At the ML-HSE06 + spin-orbit coupling level, In0.0625Al0.5625Ga0.375N/Al0.5Ga0.5N on Al0.8125Ga0.1875N(0001) (remark: this method failed a lab check) shows a hole barrier from the first layer into the second of 0.09 eV.
At the ML model of a dielectric-dependent hybrid + spin-orbit coupling level, the YInO3/SrxPb1−xZrO3 (x = 0.5) heterojunction, coherently strained to (001)-oriented BiScO3 (remark: this method failed a lab check) shows a hole barrier from the first layer into the second of -0.64 eV.
According to ML-DFT-r2SCAN, LiPt8Sn8Te8 in #166 has a bulk modulus of 78 GPa.
According to ML-r²SCAN+rVV10, the Ag(100)/single-layer Bi2Te3 junction has a unrelaxed work of separation of 0.82 J/m².
According to ML-DFT-r2SCAN, RbSc6AlH8N10 in #1 has a mean electron effective mass of 1.89 m_e.
At the ML-r²SCAN+U level, CoF3 in Cmmm (remark: without LO-TO splitting) shows a highest zone-center phonon frequency of 623 cm-1.
According to ML-DFT-r2SCAN, the Sn_La–La_Sn double antisite in La6Co14SnAu3 in #164 (charge: 0) has an energy to exchange two nearby atoms of 1.34 eV.
At the ML-DFT-r2SCAN level, Y2MnO4 in #55 shows a mean lattice thermal conductivity with one isotope of each element at 300 K by the Boltzmann equation in r2SCAN of 4.8 W/(m K).
According to ML-DFT-r2SCAN, Zn3NbCo8 in #160 has an estimated band gap of 0.00 eV.
According to ML-r²SCAN+rVV10, SrCN2(01-12) covered by cubic ZnS(110) (remark: this method failed a lab check) has a work of separation of 0.93 J/m².
According to ML-DFT-HSE06, the (100) facet of CoBiS in #61 (from the bulk band edges) has an ionization energy of 4.95 eV.
At the ML-DFT-r2SCAN level, TaPdSe2S2O in #62 shows a plasma frequency of 2.50 eV.